Machine-learning estimates, not calculations

{"formula": "R-3m Bi (0001)/I4/mcm Hf2Ge (112) stack", "xc": "estimated r²SCAN+rVV10", "work of separation [J/m²]": 1.9}